- Ra<sub>2</sub>Mg<sub>3</sub>Ti<sub>3</sub>CuP<sub>8</sub>O<sub>32</sub> in #12: ML-DFT (r2SCAN) shear modulus 52 GPa
- P<sub>2</sub>S<sub>7</sub> in #14, N on the S site (NS): ML-hybrid DFT (HSE06) (remark: further charges may be stable) transition level above valence band (0/-1) 0.99 eV
- TiTe<sub>2</sub>/1L-MoSSe (S side down) junction: ML-r2SCAN+rVV10 unrelaxed work of separation 0.28 J/m²
- (0001) Ba<sub>2</sub>PtGe surface in #160: ML-r2SCAN+rVV10 surface energy 0.26 J/m²
- Cs<sub>2</sub>PdSeS in #44: ML-r2SCAN+rVV10 mean electron mass 1.04 electron masses
- wurtzite-stannite copper zinc silicon sulfide, neutral S vacancy (VS), S-rich: ML-r2SCAN+rVV10 defect formation energy 3.14 eV
- cubic BaTe(100) on orthorhombic VB(010): ML-r2SCAN+rVV10 (remark: this method failed a lab check) work of separation 1.47 J/m²
- monoclinic Ni<sub>3</sub>Sn<sub>4</sub>(100)/cubic CdS(111)A: ML-r2SCAN+rVV10 with HSE06 band edges (remark: this method failed a lab check) electron barrier 0.39 eV
- Fddd Ag2SO4(111) on P63/mmc Mg(10-11): ML-r2SCAN+rVV10 (remark: this method failed a lab check) work of separation 1.93 J/m²
- P63/mmc WSe2(0001) on F-43m GaSb(110): ML-r2SCAN+rVV10 (remark: this method failed a lab check) work of separation 0.23 J/m²
- NaAmP2S6 in P21/c: ML-r2SCAN and r2SCAN+rVV10 static permittivity 9.5
- SrCaTeBr<sub>2</sub> in #39: ML-r2SCAN+rVV10 predicted band gap 2.75 eV
- (100) CaFe<sub>15</sub>As<sub>32</sub> surface in #12: ML-DFT (r2SCAN) work function 4.77 eV
- zirconium in #194, dilute-limit Al incorporation: ML-DFT (r2SCAN) heat of solution from its element -0.83 eV
- Na<sub>3</sub>Tl<sub>3</sub>CdO<sub>8</sub> in #12: ML-DFT (r2SCAN) hole mass 3.2 m_e
- α-tungsten, dilute-limit Ru incorporation: ML-DFT (r2SCAN) heat of solution from its element 0.86 eV
- (0001) NiIr<sub>3</sub> surface in #194: ML-DFT (r2SCAN) work function 5.41 eV
- Li<sub>2</sub>LaAlSe<sub>4</sub> in #121: ML-hybrid DFT (HSE06) predicted band gap 2.47 eV
- LaGa2 on H-terminated diamond(001): ML-DFT (r2SCAN) interface energy 1.24 J/m²
- CuCdO<sub>2</sub> in #123: ML-r2SCAN+U predicted band gap 0.32 eV
- SiO<sub>2</sub>/HfO<sub>2</sub> (amorphous, oxide dipole layer with Gd/Ta = 50/50): ML-DFT (r2SCAN) (remark: a learned potential made the glass; this method failed a lab check; the HfO2 is largely crystalline) threshold shift -0.209 V
- BeAl<sub>6</sub>S<sub>9</sub> in #88, at 300 K: ML-r2SCAN+rVV10 isotopically pure lattice thermal conductivity 4.3 W/(m K)
- P21/c MoO2(100) on R-3m KNdTe2(0001): ML-r2SCAN+rVV10 with HSE06 band edges (remark: this method failed a lab check; 4f levels left out) electron barrier 1.61 eV
- Ba<sub>7</sub>SrTe<sub>4</sub>S<sub>20</sub> in #12: ML-DFT (r2SCAN) bulk modulus 33.7 GPa
- Ti3CoRh2 in P4/mmm: ML-DFT (r2SCAN) bulk modulus 190 GPa
- Nb<sub>8</sub>V<sub>12</sub>SiGe<sub>3</sub> in #123: ML-DFT (r2SCAN) bulk modulus 175 GPa
- Sr3CaSn2 in Ibam: ML-DFT (r2SCAN) mean electron mass 0.272 electron masses
- CrSr electrode on a-HfO<sub>2</sub>: ML-DFT (r2SCAN) (remark: a learned potential made the glass) unrelaxed work of separation 2.62 J/m²
- zircon-type ZrSiO<sub>4</sub>(100)/orthorhombic Ca<sub>3</sub>AsN(110) stack: ML-r2SCAN+rVV10 with HSE06 band edges valence offset (film less substrate) -5.43 eV
- C<sub>8</sub>H<sub>12</sub>MgN<sub>10</sub>O<sub>2</sub> in #9: ML-r2SCAN+rVV10 hole mass 15.5 m_e
- SrPbTe<sub>2</sub> in #123: ML-r2SCAN+rVV10 mean electron mass 0.157 electron masses
- rubidium magnesium hydride in #166, temperature: 300: ML-DFT (r2SCAN) mean lattice thermal conductivity with one isotope of each element at 300 K by the Boltzmann equation in r2SCAN 6.0 W/(m K)